Estimated by a model fitted to DFT

Formula, Functional, Remark, Ideal work of separation (W_sep) [J m⁻²]
orthorhombic PdSe2(001) covered by emplectite BiCuS2(001), ML-estimated r2SCAN+rVV10, -, 0.34
R3m GeTe(11-20) on I4/mmm Ba2ZrO4(001), ML-estimated r2SCAN+rVV10, -, 0.44
trigonal CaI2(0001) covered by tetragonal SrAu2O4(110), ML-estimated r2SCAN+rVV10, -, 0.51
fcc Ag(110) covered by hexagonal Hf5Si3(10-11), ML-estimated r2SCAN+rVV10, -, 2.74
orthorhombic Sc2Se3(001) covered by GaSe(0001) (P63/mmc), ML-estimated r2SCAN+rVV10, -, 0.26
Pm-3m ZrIr3(111) on Pm-3m LaPb3(110), ML-estimated r2SCAN+rVV10, -, 2.75
Pm-3m LiTl(111) on P42/mnm TaO2(100), ML-estimated r2SCAN+rVV10, -, 1.01
tetragonal ZrO2(001) covered by tetragonal Ta2Ni(110), ML-estimated r2SCAN+rVV10, this method failed a lab check: work of separation, 3.11
tetragonal LuVO4(100) covered by tetragonal HfO2(101), ML-estimated r2SCAN+rVV10, -, 1.46
tetragonal InGaP2(100) [zincblende (110)] covered by orthorhombic CaZrO3(001), ML-estimated r2SCAN+rVV10, -, 1.24
monoclinic YNbO4(010) covered by hexagonal MoS2(0001), ML-estimated r2SCAN+rVV10, -, 0.28
Cmc21 Mg2PN3(100) on F-43m GaN(100), ML-estimated r2SCAN+rVV10, -, 1.78